Estimated by a model fitted to DFT

We ran surrogate r²SCAN+rVV10 on α-Mg3Sb2(0001)/rhombohedral RbTmS2(10-14) and found that its work of separation is 0.9 J m⁻².